{"formula": "Mn17Br32", "sg": "R-3m, rhombohedral", "xc": "ML-DFT-HSE06", "predicted band-gap energy [eV]": 3.7}